These calculated values have been blurred a little, so none is exact.

Approximate HSE06 (VASP, unrelaxed, k points: 2) | a substitutional phosphorus impurity at the amorphous-Ti0.50Si0.50-on-Si contact (sample 11, atomic plane 1, Si site 3, first shell of 6 Ti and 2 Si) | segregation energy relative to the bulk | about -0.8 eV
In the case of Cl on C's site next to Ti on Si's site in 4H-SiC (P63mc), the trap level Et − Ev (2+/+) from approximate HSE06 hybrid DFT is 1.83 eV.
The approximate r2SCAN with HSE06 band edges prediction for the Schottky barrier to the conduction band of the MgIr2/GaN(0001) interface (remark: this method failed its lab check) is -0.3 eV.
With exchange and correlation described by approximate r2SCAN+rVV10 with HSE06 band edges, the ΔEc (MgTi2O5 relative to SiSe2) for Cmcm MgTi2O5(001) on Ibam SiSe2(100) is about 1.82 eV.
Approximate HSE06 hybrid DFT metastable trap level Et − Ev (-/2-) for Mg on Hf's site next to Sc on Hf's site in monoclinic HfO2 (P21/c): about 2.1 eV.
As for a vertical HgI2/In2Se3-oct heterostructure of monolayers (remark: this method failed a lab check: barrier for holes), the ΔEv (In2Se3-oct relative to HgI2) with approximate r2SCAN+rVV10 with HSE06 band edges comes out at about 0.2 eV.
For a system consisting of Cl in an interfacial interstitial site of the Si0.5Ge0.5/Si(111) heterostructure (1.95 × 10¹⁴ atoms per square centimeter) (remark: the alloy is an ordered stand-in), the approximate HSE06 hybrid DFT ΔE (interstitial in Si bulk minus main interface site) is 0.22 eV.
Approximate PBE0 puts the binding energy Eb (Ti_{Hf}^{0} + v_{O}^{2+} → (Ti_{Hf}-v_{O})^{2+}, positive means attraction) for a pair made of a missing O atom and a Ti-on-Hf substitution in ferroelectric orthorhombic hafnium oxide at about 0.93 eV.
Our approximate r2SCAN meta-GGA estimate of the energy for Al-site substitution in the Al0.25Ga0.75As interior with respect to the main interfacial site for silicon substituted for aluminum or gallium at the interface between Al0.25Ga0.75As and the GaAs(001) substrate (1.56 × 10¹⁴ atoms per square centimeter) is 0.0 eV.
